README: all listed values are machine-learned estimates of what the stated method would give and should not be cited as calculations or measurements. Some random noise has been added.

The ML-r2SCAN value of the impurity-modified work of separation for an interface holding Ti at 0.55 monolayer coverage between Rh(111) and MoN(10-11) (δ-MoN structure) (remark: not checked against measurements) is 3.6 J/m2.
Based on ML-r2SCAN, the energy of segregation (dopant at the optimal interface site minus dopant in the semiconductor) for the C interstitial at the boundary between Si(111) and a film of IrGe (remark: an idealized interface) is estimated at -1.6 eV.
Our ML-r2SCAN+rVV10 estimate of the separation energy per unit area (after relaxation, impurity kept on the side that minimizes the energy) for a film of Sc(0001) on Si2N2O(110) (sinoite structure) with 3.0e14 O atoms per square centimetre at the interface (remark: this method failed its lab check) is 2.6 J/m².
The ML-HSE06 binding energy (drop in energy from two distant neutral defects to one neutral pair) for substitutional Se on the Si site and H occupying one Ge site on neighbouring sites in SiGe, ordered as zinc blende (the real alloy is random) is 3.3 eV.
Going by ML-r2SCAN, the segregation energy (energy change on moving the dopant from inside the semiconductor to its most stable interface site) for the Er5Si3 (Mn5Si3 type)/Ge(001) interface with one Sc atom in an interstitial position (remark: an idealized interface) should be -2.6 eV.
The ML-r2SCAN+rVV10 prediction for the relaxed work of separation (impurity left on the energetically preferred surface) of a film of TiN(001) on Al-ended 211 MAX-type Ti2AlC(0001) with F at an areal density of 12.4 nm^-2 at the interface (remark: this method has passed no lab check, and failed one on pairs that react) is about 1.21 J/m².
With exchange and correlation described by ML-HSE06, the attachment energy (one extra neutral interstitial joining a neutral cluster, positive if bound) for an interstitial Ni atom trapped by the As3V cluster in germanium is 2.6 eV.
Here the work of separation (relaxed, with the impurity staying on whichever surface gives the lower energy) for Ru(0001) on Ta2O5(100) (B-type pentoxide structure) with N at an areal density of 12.5 nm^-2 where the two meet (remark: this method failed a lab check: a work of adhesion's change between two substrates) is given by ML-r2SCAN+rVV10 as about 0.4 J/m².
Here the work of separation (relaxed, with the impurity staying on whichever surface gives the lower energy) for Au(111)/La2O3(0001) (A-type sesquioxide structure) with 10.7 atoms/nm² of F between film and substrate (remark: not checked against measurements) is given by ML-r2SCAN as 0.0 J/m².
Going by ML-r2SCAN, the segregation energy (best interface site versus semiconductor bulk, negative values favour pile-up) for Al occupying one Si site at the SrSi/Si(110) interface (remark: an idealized interface) should be about -1.7 eV.
In ML-r2SCAN, the relaxed separation work (lower of the values for leaving the impurity on the film or on the substrate) associated with an overlayer of In(101) on Ta2O5(111) (B-type pentoxide structure) with O at a coverage of 0.20 ML at the buried interface (remark: not checked against measurements) is 0.54 J/m².
Applied to a film of Sc(0001) on Si2N2O(110) (sinoite structure) with 3.0 atoms of O per square nanometre at the interface (remark: not checked against measurements), ML-r2SCAN gives the separation energy per unit area (after relaxation, impurity kept on the side that minimizes the energy) as 2.3 J/m².
This section concerns a monovacancy with three Sn and one Si substituted in its first shell in Ge (Fd-3m), whose total association energy (energy released when the vacancy and all dopants come together, all species neutral) in ML-HSE06 is about 1.63 eV.
With ML-HSE06, the total binding energy (fully separated minus clustered, neutral charge states throughout) for a dopant-vacancy complex of composition Se2Sb2V in silicon is 8.5 eV.
Applied to the nearest-neighbour pair of the Co_i defect and interstitial Ni in Al2O3 (R-3c) (remark: all defects neutral), ML-HSE06 gives the binding energy as about 1.28 eV.
For the defect-pair binding energy (all species neutral, positive for attraction) for an extra O atom between lattice sites directly beside Ti at a site normally held by Be in BeO, the ML-HSE06 value is about 5.3 eV.
The ML-HSE06 number for the stepwise interstitial binding energy of one Hf atom in an interstitial position added to a vacancy with three Se on neighbouring lattice sites in Ge (remark: all defects neutral) is about 2.3 eV.
